# Approximate values from a learned model for possibly hypothetical materials (not simulated directly)

According to ML-HSE06 + SOC, InxAl1−xAs (x = 0.5625)/MgS, strained to GaAs0.375Sb0.625 (001) has an estimated band gap of MgS of 3.94 eV. According to ML-HSE06 + SOC, ZnO/AlxGa1−xN (x = 0.625), strained to GaN (0001) has an estimated band gap of Al0.625Ga0.375N of 4.06 eV. According to ML-HSE06 + SOC, AlAs1−xPx (x = 0.1875)/AlAs, strained to AlP (001) has an estimated band gap of AlAs of 1.61 eV. At the ML-HSE06 + SOC level, GaAs1−xPx (x = 0.0625)/HgxZn1−xS (x = 0.3125), strained to Ge (110) shows an estimated band gap of Hg0.3125Zn0.6875S of 1.91 eV. According to ML-HSE06 + SOC, Mg0.0625Cd0.0625Zn0.875O/InxGa1−xN (x = 0.125), strained to GaN (0001) has an estimated band gap of In0.125Ga0.875N of 2.50 eV. According to ML-HSE06 + SOC, In0.25Ga0.75As0.125Sb0.875/HgxCd1−xSe (x = 0.0625), strained to InP (001) has an estimated band gap of Hg0.0625Cd0.9375Se of 1.21 eV. At the ML-HSE06 + SOC level, In0.1875Al0.5625Ga0.25P/Ge on GaAs(001) shows an estimated band gap of Ge of 0.72 eV. At the ML-HSE06 + SOC level, InP1−xSbx (x = 0.9375)/In0.0625Al0.625Ga0.3125Sb, strained to GaSb (001) shows an estimated band gap of In0.0625Al0.625Ga0.3125Sb of 1.28 eV. At the ML-HSE06 + SOC level, Hg0.375Cd0.125Mg0.5Te/InSb, strained to InSb (110) shows an estimated band gap of InSb of 0.082 eV. According to ML-HSE06 + SOC, InxAl1−xAs (x = 0.9375)/In0.1875Al0.8125As0.3125Sb0.6875, strained to AlAs0.0625Sb0.9375 (001) has an estimated band gap of In0.1875Al0.8125As0.3125Sb0.6875 of 1.43 eV. According to ML-HSE06 + SOC, In0.3125Al0.6875N/GaN on Al0.1875Ga0.8125N(10−10) has an estimated band gap of GaN of 3.33 eV. At the ML-HSE06 + SOC level, GaAs/GaAs0.1875P0.1875Sb0.625, strained to GaAs (110) shows an estimated band gap of GaAs0.1875P0.1875Sb0.625 of 0.74 eV. At the ML-HSE06 + SOC level, Al0.6875Ga0.3125As0.875Sb0.125/Al0.25Ga0.75As on GaAs(001) shows an estimated band gap of Al0.25Ga0.75As of 1.62 eV. At the ML-HSE06 + SOC level, InAs/In0.75Ga0.25As0.25P0.75, strained to AlAs0.25Sb0.75 (001) shows an estimated band gap of In0.75Ga0.25As0.25P0.75 of 0.76 eV. At the ML-HSE06 + SOC level, ZnxCd1−xSe (x = 0.375)/InxGa1−xAs (x = 0.5), strained to In0.5Ga0.5As (001) shows an estimated band gap of In0.5Ga0.5As of 0.68 eV. According to ML-HSE06 + SOC, In0.25Al0.625Ga0.125As0.0625Sb0.9375/AlAs1−xSbx (x = 0.8125), strained to Al0.125Ga0.875Sb (001) has an estimated band gap of AlAs0.1875Sb0.8125 of 1.44 eV. According to ML-HSE06 + SOC, In0.0625Ga0.9375Sb/InSb on InAs(110) has an estimated band gap of InSb of 0.123 eV. At the ML-HSE06 + SOC level, InxAl1−xP (x = 0.5)/HgxZn1−xS (x = 0.375), strained to AlAs0.9375Sb0.0625 (110) shows an estimated band gap of Hg0.375Zn0.625S of 1.73 eV. At the ML-HSE06 + SOC level, In0.1875Ga0.8125As0.5625P0.4375/AlP, strained to AlP (001) shows an estimated band gap of AlP of 2.25 eV. At the ML-HSE06 + SOC level, Al0.75Ga0.25As0.9375Sb0.0625/InxAl1−xAs (x = 0.625), strained to InP (001) shows an estimated band gap of In0.625Al0.375As of 1.14 eV. According to ML-HSE06 + SOC, GaAs1−xPx (x = 0.875)/AlAs, strained to GaAs (110) has an estimated band gap of AlAs of 1.96 eV. At the ML-HSE06 + SOC level, AlxGa1−xP (x = 0.375)/Ge, strained to AlAs (110) shows an estimated band gap of Ge of 0.65 eV. According to ML-HSE06 + SOC, InP/Al0.375Ga0.625As0.9375P0.0625 on GaAs(001) has an estimated band gap of Al0.375Ga0.625As0.9375P0.0625 of 1.87 eV. According to ML-HSE06 + SOC, In0.5Ga0.5P/Si0.8125Ge0.1875 on InP(001) has an estimated band gap of Si0.8125Ge0.1875 of 0.391 eV.